* ZnZrN2 [I-42d], (001) surface: an ML model of the study of adsorption in HSE06+D4 (starting from r2SCAN+rVV10's structures) E_ads(O) from HSE06+D4 0.43 eV
* NiP2S4 [Imma], (110) surface: ML-r2SCAN meta-GGA F adsorption energy (r2SCAN) 0.00 eV
* Ti2NiGa2 [No. 127], (100) surface plane: an ML model of the study of adsorption in HSE06 (starting from r2SCAN's structures) E_ads(H) from HSE06 -1.04 eV
* Pt3InN [No. 221], (110) surface plane: ML-RPBE RPBE-calculated oxygen adsorption energy ΔE_O* 1.23 eV
* TmNi2Sn2 [No. 139], (211) surface plane: ML-RPBE RPBE-calculated hydrogen adsorption energy ΔE_H* -0.15 eV
* HoTa3Ir2 [Pmc21], (010) surface: ML-r2SCAN meta-GGA F adsorption energy (r2SCAN) -2.85 eV
* Cu2Te3 [R-3m], (0001) surface: ML-RPBE RPBE Ead(CO) 0.01 eV
* ZrTi4N [No. 15], (22-1) surface plane: ML-RPBE RPBE-calculated nitrogen adsorption energy ΔE_N* -3.37 eV